Compound & Symmetry & Method & Formation energy [eV atom⁻¹] \\
\hline
Rb₂Ni(TiO₄)₂·6H₂O & #14 & ML-r2SCAN+U & -1.72 \\
Ba₄EuPt₃O₁₂ & #12 & ML-r2SCAN & -2.04 \\
FePtSi2 & P21/c & ML-r2SCAN & -0.45 \\
SrWMnP₂ & #119 & ML-r2SCAN & -0.69 \\
Fe₅GaGe₂ & #139 & ML-r2SCAN & 0.04 \\
Sc8TaMnC8 & P1 & ML-r2SCAN & -0.59 \\
C17H18N2O2 & P-1 & ML-r2SCAN+rVV10 & -0.13 \\
K₃TeSeSBr & #6 & ML-r2SCAN & -1.22 \\
SrCaTiO₄ & #129 & ML-r2SCAN+rVV10 & -3.42 \\
Al₇GaSi₁₆Mo₄W₈ & #160 & ML-r2SCAN & -0.30 \\
ordered WS₁.₅Se₀.₅ & #156 & ML-HSE06+D3 & -0.83 \\
Pt₂GaSe₅F & #25 & ML-r2SCAN+rVV10 & -0.75 \\
LiTl₂YCl₆ & #14 & ML-r2SCAN+rVV10 & -2.03 \\
YMn₄C₃ & #6 & ML-r2SCAN & -0.11 \\
BeAl2GeP4 & Pmn21 & ML-r2SCAN & -0.52 \\
LiAc₂MoO₆ & #14 & ML-r2SCAN & -3.01 \\